CdGa2Se3S in P1 by ML-r²SCAN+rVV10 and r²SCAN -> longitudinal piezoelectric g constant maximised over direction 45 mV m/N
monoclinic Hg1 Se2 Zn1 in Cm by ML-DFT (r2SCAN) -> longitudinal piezoelectric g constant maximised over direction 39 mV m/N
monoclinic Cs1 H4 Li1 N2 O6 S2 in P2_1 by ML-DFT (r2SCAN) -> longitudinal piezoelectric g constant maximised over direction 89 mV m/N
tetragonal Li2 O6 P1 Ta1 in P4mm by ML-DFT (r2SCAN) -> longitudinal piezoelectric g constant maximised over direction 100 mV m/N
CuLa5S8 in R3m by ML-DFT (r2SCAN) -> longitudinal piezoelectric g constant maximised over direction 58 mV m/N
orthorhombic Bi4 Cr3 La2 O18 in P222 by ML-r²SCAN and HSE06 -> longitudinal piezoelectric g constant maximised over direction 11 mV m/N
monoclinic Cu2 Hg1 S2 Se2 Si1 in C2 by ML-DFT (r2SCAN) -> longitudinal piezoelectric g constant maximised over direction 40 mV m/N
cubic B2 Bi3 Np5 O20 in F-43m by ML-r²SCAN+U and HSE06 -> longitudinal piezoelectric g constant maximised over direction 37 mV m/N
orthorhombic Bi1 O4 W1 in Pnc2 by ML-r²SCAN+U and HSE06 -> longitudinal piezoelectric g constant maximised over direction 59 mV m/N
orthorhombic Ge1 S2 Se2 Sr2 in Ama2 by ML-r²SCAN+rVV10 and r²SCAN -> longitudinal piezoelectric g constant maximised over direction 124 mV m/N
HgBe2Se3 in Cc by ML-DFT (r2SCAN) -> longitudinal piezoelectric g constant maximised over direction 17 mV m/N
LaUO2Cl2 in P4mm by ML-r²SCAN+U -> longitudinal piezoelectric g constant maximised over direction 49 mV m/N
orthorhombic F4 H2 O2 Po1 Sr1 in Pmn2_1 by ML-DFT (r2SCAN) -> longitudinal piezoelectric g constant maximised over direction 118 mV m/N
Sr4Bi2Te in I-42d by ML-r²SCAN+rVV10 and r²SCAN -> longitudinal piezoelectric g constant maximised over direction 37 mV m/N
orthorhombic Ca2 S3 Zn1 in Cmc2_1 by ML-DFT (r2SCAN) -> longitudinal piezoelectric g constant maximised over direction 163 mV m/N
ZnGa2SiAs4 in I-42m by ML-DFT (r2SCAN) -> longitudinal piezoelectric g constant maximised over direction 12 mV m/N